Estimates from a network trained on simulations for real and hypothetical materials (not simulated directly):

[ML-r2SCAN+rVV10] Ca(001) bonded to zircon-structured YVO4(100) (remark: this method failed a lab check): work of interfacial separation per unit area = 1.40 J m-2
[ML-r2SCAN+rVV10] In(101) bonded to ilmenite-structured MgTiO3(10−14) (remark: this method failed a lab check): work of interfacial separation per unit area = 0.51 J m-2
[ML-r2SCAN+rVV10] Co(0001) bonded to thortveitite-structured Y2Si2O7(111) (remark: this method failed a lab check): work of interfacial separation per unit area = 1.06 J m-2
[ML-r2SCAN+rVV10] Ir(001) on SrF2(111) (fluorite structure) (remark: this method failed a lab check): work of interfacial separation per unit area = 0.58 J m-2